Estimated by a model fitted to DFT

zinc blende CdTe in F-43m, Hf$_{i}$ migration, charge state 0
functional: ML-DFT (r2SCAN)
migration barrier: 1.07 eV

HfO2 in P21/c, Te migration by the vacancy mechanism, monoclinic, on O's site, paired with a vacancy of O, charge 0
functional: ML-predicted hybrid DFT (HSE06)
migration barrier: 3.42 eV

anatase TiO$_2$ in I4$_1$/amd, H$_{i}$ migration, charge state -1
functional: surrogate DFT (r2SCAN)
migration barrier: 0.71 eV

MgO in Fm-3m, Fe migration by the vacancy mechanism, rock-salt, on Mg's site, paired with a vacancy of Mg, charge -2
functional: surrogate hybrid DFT (HSE06)
migration barrier: 2.07 eV

θ-Al$_2$O$_3$ in C2/m, nickel–vacancy pair moving on the aluminum sublattice, charge state -4
functional: ML-estimated hybrid DFT (HSE06)
migration barrier: 2.5 eV

ZrO2 in P42/nmc, Te migration by the vacancy mechanism, tetragonal, on O's site, paired with a vacancy of O, charge +2
functional: estimated DFT (r2SCAN)
migration barrier: 2.23 eV

bixbyite Y$_2$O$_3$ in Ia-3, tungsten–vacancy pair moving on the yttrium sublattice, charge state 0
functional: ML-estimated DFT (r2SCAN)
migration barrier: 3.09 eV

diamond-cubic C in Fd-3m, Fe$_{i}$ migration, charge state +2
functional: ML-predicted hybrid DFT (HSE06)
migration barrier: 2.79 eV

zinc blende ZnSe in F-43m, sulfur–vacancy pair moving on the selenium sublattice, charge state 0
functional: ML-estimated DFT (r2SCAN)
migration barrier: 2.25 eV

bcc Nb in Im-3m, magnesium–vacancy pair moving on the niobium sublattice
functional: ML-predicted DFT (r2SCAN)
migration barrier: 0.85 eV

bixbyite Sc$_2$O$_3$ in Ia-3, Zr$_{i}$ migration, charge state +2
functional: surrogate hybrid DFT (HSE06)
migration barrier: 2.23 eV

3C-SiC in F-43m, Nb$_{i}$ migration, charge state 0
functional: ML-DFT (r2SCAN)
migration barrier: 1.79 eV

GaP in F-43m, Ru migration by the interstitial mechanism, zinc-blende, charge 0
functional: estimated DFT (r2SCAN)
migration barrier: 0.98 eV

zinc blende InP in F-43m, H$_{i}$ migration, charge state -1
functional: ML-estimated DFT (r2SCAN)
migration barrier: 1.09 eV

β-Si$_3$N$_4$ in P6$_3$/m, carbon–vacancy pair moving on the nitrogen sublattice, charge state 0
functional: ML-estimated hybrid DFT (HSE06)
migration barrier: 4.87 eV

bulk 2H-WS$_2$ in P6$_3$/mmc, Mo$_{i}$ migration, charge state +1
functional: surrogate DFT (r2SCAN)
migration barrier: 1.29 eV